ML-r2SCAN+U and HSE06 predicts that Mn2GePtBr3O16 (space group R3c) has a static dielectric constant of 8.0.
ML-r2SCAN meta-GGA gives the (011) surface of HfZrPb2O8 (space group Pm) (from the bulk band edges) an ionization energy of 7.17 eV.
ML-r2SCAN with HSE06 band edges predicts that the ScPd2Ga/3C-SiC(110) interface (remark: this method failed a lab check) has an electron barrier of 0.68 eV.
ML-r2SCAN with HSE06 band edges gives the TaGe2/β-Ga2O3(001) interface (remark: this method failed a lab check) an electron barrier of 0.49 eV.